Learned estimates of DFT results for possibly hypothetical materials (not simulated directly).

1. monoclinic AlNbO₄(001)/cubic Ni₃Ge(100) interface, lattice match 3: ML-r2SCAN+rVV10 (remark: this method failed a lab check) work of separation 1.64 J/m²
2. P-3m1 CaCd2P2(10-11) on P4/n SrBr2(001): ML-r2SCAN+rVV10 (remark: this method failed a lab check) work of separation 0.50 J/m²